About these data: all values are estimated by a machine-learned model of the named method and are neither calculated nor measured. Some random noise has been added.

For an overlayer of Ru(0001) on Sr-ended orthorhombic perovskite-type SrSnO3(010) with a sheet density of 2.0e14 Mn atoms per cm² at the buried interface (remark: not checked against measurements), the relaxed separation energy per unit area at the estimated r2SCAN level of theory is 1.5 J/m².
Density functional theory with estimated r2SCAN puts the relaxed work of adhesion for Co(0001) in contact with HfO2(111) (baddeleyite structure) across an interface containing 0.44 ML of F (remark: not checked against measurements) at 1.0 J/m².
Note that the estimated r2SCAN interfacial work of separation for a layer of Mo(110) on a substrate of Hf-ended orthorhombic perovskite-type SrHfO3(101) with 13.6 atoms/nm² of H sandwiched between them (remark: not checked against measurements) is 0.4 J/m2.
Estimated r2SCAN film-substrate work of separation (including relaxation, with the impurity remaining on the surface where it is more stable) for the interface between W(110) and B-ended Mo2B(001) (CuAl2 structure) containing 4.9 atoms/nm² of C (remark: not checked against measurements): about 4.48 J/m².
The table lists the estimated r2SCAN interfacial work of separation for Al(111) on TaB(111) (CrB structure) with 11.7 atoms/nm² of H between them (remark: not checked against measurements) as 1.1 J/m².
For the relaxed film-substrate work of separation of Ni(001) bonded to ZrO2(-111) (baddeleyite structure) with H at a coverage of 0.62 ML in between (remark: this method failed a lab check: a work of adhesion's change between two substrates), estimated r2SCAN+rVV10 yields 1.1 J/m2.
Within the estimated r2SCAN+rVV10 approximation, the relaxed film-substrate work of separation for the Al(001)/MoSi2(001) (molybdenum disilicide structure) junction incorporating 5.4e14 S atoms per square centimetre (remark: this method has passed no lab check, and failed one on pairs that react) takes the value 1.0 J/m2.
For the separation energy per unit area (after relaxation, impurity kept on the side that minimizes the energy) for Au(001)/aluminium diboride-type ScB2(10-11) with 1.12 ML of S between film and substrate (remark: this method has passed no lab check, and failed one on pairs that react), the estimated r2SCAN+rVV10 value is 0.82 J/m2.
With exchange and correlation described by estimated r2SCAN, the interfacial work of separation (both surfaces relaxed, impurity retained by the one that binds it more strongly) for the Pt(111)-on-tetragonal zirconia-type ZrO2(001) interface carrying 10.3 atoms of H per square nanometre (remark: not checked against measurements) is 0.3 J/m2.
For a system consisting of Mo(110) on HfO2(111) (baddeleyite structure) with a sheet density of 1.0e15 N atoms per cm² where the two meet (remark: not checked against measurements), the estimated r2SCAN film-substrate work of separation (including relaxation, with the impurity remaining on the surface where it is more stable) is about 0.3 J/m².
Q: What is the estimated r2SCAN relaxed separation work for an interface holding Mg impurities at 9.7e14 cm⁻² between Au(001) and V-ended aluminium diboride-type VB2(0001) (remark: not checked against measurements)? A: 2.7 J/m².
For an overlayer of In(101) on HfC(001) (rock salt structure) with a sheet density of 8.5e14 N atoms per cm² at the buried interface (remark: not checked against measurements), estimated r2SCAN gives the work of separation after relaxation as 1.00 J/m².
At the estimated r2SCAN level, the interfacial work of separation for an overlayer of V(110) on PbF2(111) (fluorite structure) with 3.3 atoms of Mn per square nanometre at the buried interface (remark: not checked against measurements) is 1.2 J/m².
The estimated r2SCAN+rVV10 number for the relaxed work of separation (cost per unit area of detaching the film, with the impurity on the more favourable face) of the Mo(110)-on-Ga2O3(100) (β-gallia structure) interface carrying N at 10.0 atoms per nm² (remark: this method failed a lab check: a work of adhesion's change between two substrates) is about 1.08 J/m².
Modelling Pd(001) deposited over an amount of Cl equivalent to 0.42 ML on C-ended tungsten carbide-type WC(0001) (remark: this method has passed no lab check, and failed one on pairs that react) with estimated r2SCAN+rVV10, one finds that the relaxed work of separation (cost per unit area of detaching the film, with the impurity on the more favourable face) is 1.5 J/m2.
Next is an overlayer of In(101) on ZnO(11-20) (wurtzite structure) with Cl at 12.1 atoms per nm² at the buried interface (remark: not checked against measurements), where estimated r2SCAN puts the relaxed work of separation (impurity left on the energetically preferred surface) at 0.76 J/m2.
For a layer of Ag(001) on a substrate of rhombohedral MoB2-type MoB2(10-14) with Si at a coverage of 1 ML sandwiched between them (remark: not checked against measurements), the relaxed separation energy per unit area at the estimated r2SCAN level of theory is about 1.59 J/m².
